According to ML-r2SCAN+rVV10 with HSE06 band edges, RbLaSe$_{2}$(0001) with an IrF$_{3}$(01$\bar{1}$2) overlayer has a valence-band edge of IrF$_{3}$ above that of RbLaSe$_{2}$ of -1.44 eV.